Estimated by a model fitted to DFT

Within ML-predicted HSE, the gallium–magnesium complex (Ga_Sn–Mg_Sn) in rutile SnO2 [#136] is found to have a binding energy (positive if they attract) (between neutral defects) of 1.05 eV.

The chlorine–zirconium complex (Cl_O–Zr_Sc) in cubic Sc2O3 [#206] was studied in ML-HSE, where its binding energy (positive if they attract) (between neutral defects) equals 0.89 eV.

Within surrogate HSE, the manganese–tin complex (Mn_Ti–Sn_Ti) in tetragonal SrTiO3 is found to have a binding energy (positive if they attract) (between neutral defects) of -0.06 eV.

Within estimated HSE, the carbon–tin complex (C_P–Sn_Ga) in GaP is found to have a binding energy (positive if they attract) (C_P(-1) + Sn_Ga(+1) → C_P–Sn_Ga(0)) of 0.59 eV.

Interstitial F next to interstitial H in C [Fd-3m] was studied in ML-HSE, where its binding energy (positive if they attract) (between neutral defects) equals 4.17 eV.

Within ML-predicted HSE, the tellurium–iron complex (Te_O–Fe_i) in low quartz (SiO2) is found to have a binding energy (positive if they attract) (Te_O(+1) + Fe_i(+1) → Te_O–Fe_i(+2)) of 0.57 eV.

Within ML-predicted HSE, As on Hf's site next to interstitial C in HfZrO4 [Pc] (an ordered alloy) is found to have a binding energy (positive if they attract) (As_Hf(-1) + C_i(-2) → As_Hf–C_i(-3)) of 1.08 eV.

Within ML-HSE, the chlorine–fluorine complex (Cl_i–F_i) in fluorite CaF2 is found to have a binding energy (positive if they attract) (Cl_i(-1) + F_i(-1) → Cl_i–F_i(-2)) of -0.04 eV.

Within ML-HSE, the bromine–sulfur complex (Br_O–S_O) in bixbyite In2O3 is found to have a binding energy (positive if they attract) (Fermi level at mid-gap) of -0.23 eV.

The chlorine–sodium complex (Cl_O–Na_Sn) in alpha-SnO [#129] was studied in ML-estimated HSE, where its binding energy (positive if they attract) (Cl_O(+1) + Na_Sn(-1) → Cl_O–Na_Sn(0)) equals 0.45 eV.

Within ML-estimated HSE, B on Ge's site next to Ba on Ge's site in diamond-cubic Ge [Fd-3m] is found to have a binding energy (positive if they attract) (B_Ge(-1) + Ba_Ge(+1) → B_Ge–Ba_Ge(0)) of 0.92 eV.

Within ML-estimated HSE, the aluminum–copper complex (Al_i–Cu_i) in alpha-Al2O3 is found to have a binding energy (positive if they attract) (Al_i(+3) + Cu_i(+1) → Al_i–Cu_i(+4)) of -0.69 eV.